amorphous ZrSbPTe (atomic ratio Zr:Sb:P:Te = 17:28:51:4) by ML-r2SCAN+rVV10 (remark: a learned potential made the glass) → Young's modulus 52.1 GPa
silver zinc bromide Ag2ZnBr4 in #227 by ML-r2SCAN → electronic permittivity by r2SCAN 4.21
IRhSn in P-62m by ML-r2SCAN → resistivity at 300 K 68 μΩ cm
amorphous Zn61W30Nb9 oxide by ML-r2SCAN+rVV10 (remark: a learned potential made the glass) → formation energy -2.03 eV/atom